Estimates for ideal, clean interfaces

- P63/mmc Ti(10-11) on P-3m1 NiTe2(0001): ML-r²SCAN+rVV10 work of separation per unit area 2.72 J m⁻²
- Im-3m Fe(100) on Pm-3m RbCaF3(100): ML-r²SCAN+rVV10 (remark: this method failed a lab check: work of separation) work of separation per unit area 0.4 J m⁻²
- matlockite-type BaHBr(001) on an emplectite BiCuS2(001) substrate: ML-r²SCAN+rVV10 work of separation per unit area 0.29 J m⁻²
- P63/mmc K3Sb(10-10) on Fddd RuAl2(001): ML-r²SCAN+rVV10 work of separation per unit area 0.75 J m⁻²
- body-centered cubic Ta(110) on an oP10-CrB4(100) substrate: ML-r²SCAN+rVV10 work of separation per unit area 7.74 J m⁻²
- WB(112)/Ce(001) interface: ML-r²SCAN+rVV10 (remark: this method has passed no lab check, and failed one on pairs that react) interface separation energy 3.6 J m⁻²
- B1 NdSb(100) on a face-centered cubic Pb(111) substrate: ML-r²SCAN+rVV10 work of separation per unit area 0.78 J m⁻²
- orthorhombic MoO3(100) on a cubic SrTiO3(110) substrate: ML-r²SCAN+rVV10 work of separation per unit area 0.36 J m⁻²
- hexagonal BaNiO3(11-20) on an orthorhombic BeSiN2(010) substrate: ML-r²SCAN+rVV10 work of separation per unit area 1.66 J m⁻²
- face-centered cubic Pt(100) on an orthorhombic TaVO5(100) substrate: ML-r²SCAN+rVV10 (remark: this method failed a lab check: work of separation) work of separation per unit area 0.57 J m⁻²
- rhombohedral YOF(01-12) on a rhombohedral Th3N4(0001) substrate: ML-r²SCAN+rVV10 work of separation per unit area 1.96 J m⁻²
- inverse perovskite Ti3InN(100) on a cubic ScSb(100) substrate: ML-r²SCAN+rVV10 work of separation per unit area 3.07 J m⁻²
- orthorhombic Au2O3(110) on a cubic GaP(110) substrate: ML-r²SCAN+rVV10 work of separation per unit area 3.15 J m⁻²
- P63/mmc NiSb(0001) on Fm-3m Co2MnSi(111): ML-r²SCAN+rVV10 work of separation per unit area 4.87 J m⁻²
- β-gallia-structured Ga2O3(100)/Ba(110) interface: ML-r²SCAN+rVV10 (remark: this method failed a lab check: a work of adhesion's change between two substrates) interface separation energy 1.21 J m⁻²
- tetragonal NbTe4(111) on an orthorhombic RuSb2(110) substrate: ML-r²SCAN+rVV10 (remark: this method failed a lab check: work of separation) work of separation per unit area 1.05 J m⁻²